A fitted model's guesses for real and hypothetical materials (not simulated directly)

According to ML-DFT-r2SCAN, NaWN2 (P63/mmc) has a crystal density of 8.80 g cm⁻³.
According to ML-DFT-HSE06, Mn4Cu3BaO12 (#204) has a crystal density of 6.33 g cm⁻³.